compound & space group & system & theory & remark & result \\
\hline
PMnFe2O & P4/mmm & - & ML-DFT-r2SCAN & - & visible light transmittance of a 10 nm film 26 % \\
BaMgF$_{4}$ (barium magnesium fluoride) & Cmc2$_{1}$ & - & ML-DFT-r2SCAN & - & vibrational free energy at 298 K 8 meV per atom \\
RuMg$_{3}$ & P4/mmm & - & ML-DFT-r2SCAN & - & reflectivity for light of wavelength 550 nm 46 % \\
Cu$_{5}$ZnO$_{8}$ & F-43m & - & ML-r2SCAN shifted to the HSE06 gap & - & refractive index n (λ = 589 nm) 3.8 \\
Ca$_{2}$TaRu$_{9}$ & P4/mmm & - & ML-DFT-r2SCAN & - & visible light transmittance of a 10 nm film 16 % \\
Mg$_{14}$Ga$_{3}$Ni$_{7}$Pb$_{3}$ & P-1 & - & ML-DFT-r2SCAN & - & Im(ε) at 633 nm 23 \\
Ca$_{2}$ZnSe$_{3}$ & Cc & zinc vacancy (VZn), under the most favorable growth conditions for the defect & ML-r2SCAN+rVV10 with HSE06 band edges & further charges may be stable & ΔE$_{f}$(q = -1) with the Fermi energy at the VBM 2.8 eV \\
Y7Ru2Se2 & C2/m & - & ML-DFT-r2SCAN & - & absorption cross section per unit volume of a small sphere in water from 700 to 1350 nm 6.8 μm²/μm³ \\